Within ML-DFT (r2SCAN), Ca2CdP2 [Cmc2_1, No. 36] is found to have a dimensionless Fröhlich hole–phonon coupling constant of 0.86. CdCsLiTe2 [I-4m2, No. 119] was studied in ML-DFT (r2SCAN), where its dimensionless Fröhlich hole–phonon coupling constant equals 2.08. Within ML-DFT (r2SCAN), F15YZr3 [R3m, No. 160] is found to have a dimensionless Fröhlich hole–phonon coupling constant of 19.0. Within ML-r2SCAN+rVV10 and r2SCAN, BaBeCa2S4 [Imma, No. 74] is found to have a dimensionless Fröhlich hole–phonon coupling constant of 2.16. YAM (Al2O9Y4) was studied in ML-DFT (r2SCAN), where its dimensionless Fröhlich hole–phonon coupling constant equals 8.9. Ca3OSn [Pm-3m, No. 221] was studied in ML-DFT (r2SCAN), where its dimensionless Fröhlich hole–phonon coupling constant equals 0.251. Al2CdN4Si [Pmn2_1, No. 31] was studied in ML-DFT (r2SCAN), where its dimensionless Fröhlich hole–phonon coupling constant equals 1.80. Within ML-DFT (r2SCAN), O12P4Th [P-1, No. 2] is found to have a dimensionless Fröhlich hole–phonon coupling constant of 11.8. Within ML-r2SCAN+rVV10 and r2SCAN, Al2NiSe4 [P-3m1, No. 164] is found to have a dimensionless Fröhlich hole–phonon coupling constant of 0.94. CaPb2Se3 [P-3m1, No. 164] was studied in ML-r2SCAN+rVV10 and r2SCAN, where its dimensionless Fröhlich hole–phonon coupling constant equals 1.00. Within ML-DFT (r2SCAN), La4O8Ti [Pnma, No. 62] is found to have a dimensionless Fröhlich hole–phonon coupling constant of 6.4. Within ML-r2SCAN+rVV10 and r2SCAN, Ca2In3Sb9Se2Te18 [C2/c, No. 15] is found to have a dimensionless Fröhlich hole–phonon coupling constant of 0.72. Bi2Na3O6 [C2, No. 5] was studied in ML-DFT (r2SCAN), where its dimensionless Fröhlich hole–phonon coupling constant equals 6.1. Within ML-r2SCAN+rVV10 and r2SCAN, Mg2SnS4 [Pnma] is found to have a dimensionless Fröhlich hole–phonon coupling constant of 1.97. Within ML-DFT (r2SCAN), AlO3Pm [P6_3/mmc, No. 194] is found to have a dimensionless Fröhlich hole–phonon coupling constant of 3.5. Within ML-r2SCAN+rVV10 and r2SCAN, Zn4SO3 [P-43m] is found to have a dimensionless Fröhlich hole–phonon coupling constant of 1.77. O3SSr [P2_1/m, No. 11] was studied in ML-DFT (r2SCAN), where its dimensionless Fröhlich hole–phonon coupling constant equals 7.3. SrCaWO5 [P222] was studied in ML-DFT (r2SCAN), where its dimensionless Fröhlich hole–phonon coupling constant equals 7.3. BiF6Ga [R-3, No. 148] was studied in ML-DFT (r2SCAN), where its dimensionless Fröhlich hole–phonon coupling constant equals 7.9. Ag2F6Ge [C2/m, No. 12] was studied in ML-DFT (r2SCAN), where its dimensionless Fröhlich hole–phonon coupling constant equals 14.1. Ca4Pt3TiO12 [R-3] was studied in ML-DFT (r2SCAN), where its dimensionless Fröhlich hole–phonon coupling constant equals 3.01. Within ML-DFT (r2SCAN), AlCGdO [R-3m, No. 166] is found to have a dimensionless Fröhlich hole–phonon coupling constant of 1.17. CInLaO [P6_3mc, No. 186] was studied in ML-DFT (r2SCAN), where its dimensionless Fröhlich hole–phonon coupling constant equals 1.50. Fr3TaSe3S [R3m] was studied in ML-r2SCAN+rVV10 and r2SCAN, where its dimensionless Fröhlich hole–phonon coupling constant equals 5.3. Within ML-DFT (r2SCAN), BrO2SmSr [Cmcm, No. 63] is found to have a dimensionless Fröhlich hole–phonon coupling constant of 7.0. Ca2MgSc3InS9 [P1] was studied in ML-DFT (r2SCAN), where its dimensionless Fröhlich hole–phonon coupling constant equals 2.00. F5GeN [P1, No. 1] was studied in ML-r2SCAN+rVV10 and r2SCAN, where its dimensionless Fröhlich hole–phonon coupling constant equals 17.8. Na3BN2 [P21/c] was studied in ML-DFT (r2SCAN), where its dimensionless Fröhlich hole–phonon coupling constant equals 7.0. Mg4OSe3 [P-43m, No. 215] was studied in ML-r2SCAN+rVV10 and r2SCAN, where its dimensionless Fröhlich hole–phonon coupling constant equals 2.16. AgLiSe [Fm-3m, No. 225] was studied in ML-DFT (r2SCAN), where its dimensionless Fröhlich hole–phonon coupling constant equals 1.40. BrGdH2O2 [P2_1/m, No. 11] was studied in ML-r2SCAN+rVV10 and r2SCAN, where its dimensionless Fröhlich hole–phonon coupling constant equals 4.1. Within ML-r2SCAN+rVV10 and r2SCAN, La2PdS5 [Pc, No. 7] is found to have a dimensionless Fröhlich hole–phonon coupling constant of 1.55.